# Neural-network predictions (not simulated directly)

Crystal	Symmetry	System	Functional	Remark	Result
a-Zn₂₃Se₇₇ (at.%)	-	-	ML-r²SCAN+rVV10	a learned potential made the glass	density 4.50 g/cm³
Nb₁₀Ga₃As₃	P-62m	-	ML-r²SCAN	-	bulk modulus 177 GPa
Ge/Ge₀.₆₂₅Si₀.₃₇₅ heterostructure on In₀.₈₁₂₅Al₀.₁₈₇₅P(001)	-	-	ML-HSE06 with spin–orbit coupling	this method failed a lab check	hole barrier from the first layer into the second 0.22 eV
Sr₂CoO₃	Immm	O vacancy hopping, ion charge: -2, path: the easiest	ML-r²SCAN on a learned potential's paths	-	migration barrier 1.03 eV
Fd-3m Gd₂Ti₂S₇(110) with a F-43m CuI(110) overlayer	-	-	ML-r²SCAN+rVV10 with HSE06 band edges	4f levels left out	valence offset (film less substrate) 0.75 eV
CaHfO₃/Ca₀.₅Pb₀.₅Sn₀.₅Ti₀.₅O₃ heterostructure on KTa₀.₅Nb₀.₅O₃(001)	-	-	an ML model of a dielectric-dependent hybrid with spin–orbit coupling	this method failed a lab check	hole barrier from the first layer into the second -1.45 eV
Mo₂N (dimolybdenum nitride)	Pmmn	(012)-oriented surface	ML-r²SCAN	-	surface energy 2.79 J/m²
GeB3	Imma	-	ML-r²SCAN, averaged at 300 K, over all directions	-	mean hole mass 0.76 mₑ
a-(SiO₂)₀.₆₈(TiO₂)₀.₃₂	-	-	ML-r²SCAN	a learned potential made the glass	formation energy -2.94 eV/atom
TaV₂ on top of CdZnTe₂(110)	-	-	ML-r²SCAN	-	interface energy 0.75 J/m²
Mg₂Ga₂Bi₃Se	C2	-	ML-HSE	-	predicted band gap 0.00 eV
P63/mmc Tb(10-10) on P-4m2 CdZnTe2(001) [zincblende (100)]	-	-	ML-r²SCAN+rVV10 with HSE06 band edges	this method failed a lab check; 4f levels left out	electron barrier 0.54 eV
Sb(BF₄)F₄	Cmcm	-	ML-r²SCAN+rVV10	-	formation energy -2.68 eV per atom
a-(SiO₂)₀.₇₂(TiO₂)₀.₂₈	-	-	ML-r²SCAN	a learned potential made the glass	formation energy -2.94 eV/atom
TlAlBr6	P-1	-	ML-r²SCAN+rVV10	-	hole mass 2.93 m_e
Ca₄SnO₅	I4/m	-	ML-r²SCAN+rVV10	-	predicted band gap 1.89 eV
LaPdLuAs	R3m	-	ML-r²SCAN	-	plasma frequency 3.00 eV
La₂Zr₂O₇ (lanthanum zirconate)	Fd-3m	-	ML-r²SCAN	-	mean linear thermal expansion at 300 K 9.7 ppm/K
crystalline MnCoN₂/a-HfO₂ gate stack	-	-	ML-r²SCAN	a learned potential made the glass	unrelaxed work of separation 1.83 J/m²
NiF₂ (nickel(II) fluoride)	R-3m	Ni vacancy hopping, ion charge: 2, path: the easiest	ML-r²SCAN+U+rVV10 on a learned potential's paths	-	migration barrier 1.29 eV
(111) PbCu₄Ag₃O₁₂ surface	Cmmm	-	ML-r²SCAN	-	adsorption energy of H2O by r2SCAN -0.85 eV
Al₂BiSb	I-42d	O dopant on a Sb site (O_Sb), in the growth environment that most promotes this defect	ML-r²SCAN+rVV10 with HSE06 band edges	further charges may be stable	formation energy with Fermi level in mid gap 3.25 eV
LaScO₃/PbSnO₃ heterostructure on LaInO₃(001)	-	-	an ML model of a dielectric-dependent hybrid with spin–orbit coupling	this method failed a lab check	electron barrier from the first layer into the second -2.59 eV
YbBiBr₆	R3	-	ML-r²SCAN+rVV10	-	predicted band gap 0.30 eV